Values estimated by a neural network.

crystal, symmetry, case, theory, remark, result
Ba6MnNb4O18, R-3m, -, ML-DFT (r2SCAN), -, bulk modulus K 126 GPa
Er2ZnAl3, R-3m, -, ML-DFT (r2SCAN), 4f levels left out, predicted bandgap energy 0.00 eV
ordered Sn0.75Ge0.25O2, Immm, (121) face, ML-DFT (r2SCAN), -, E_vac − E_VBM 7.72 eV
IrTe2/1L PtTe2, -, -, ML-r2SCAN+rVV10 with HSE06 band edges, this method failed a lab check, n-type Schottky barrier height 0.74 eV
C3H3Br2Cu2N3, P-1, -, ML-r2SCAN+rVV10, -, predicted bandgap energy 1.77 eV
NdNiGe, Pnma, (001) face, ML-RPBE, -, DFT-RPBE CO adsorption energy -1.45 eV
Pt2O3, I4mm, -, ML-r2SCAN+D4, -, predicted bandgap energy 0.00 eV
C24H34O6, I-4, -, ML-r2SCAN+U, -, shear modulus of elasticity 5.4 GPa
bilayer CaC4H2O4(H2O)2, -, -, ML-r2SCAN+rVV10, this method failed a lab check, work of adhesion 0.461 J/m^2
Cu3Zn5, Cmmm, (010) face, ML-DFT (r2SCAN), -, E_vac − EF 4.60 eV
C2H9N4NaO3S, P-1, (001) face, ML-r2SCAN+rVV10, -, E_vac − E_VBM 5.53 eV
YScSe3, Cmcm, Mg on Y's site, ML-r2SCAN with HSE06 band edges, further charges may be stable, (+/0) charge transition level above the VBM 0.01 eV